- titanium mercury boride Ti₅HgB₈ [#47], (001) face: ML-r2SCAN surface energy per unit area 1.37 J m-2
- amorphous silicon yttrium lanthanum oxide (Si₀.₆₉Y₀.₁₈La₀.₁₃O₁.₈₄₅): an ML model of a learned potential density 3.32 g/cm³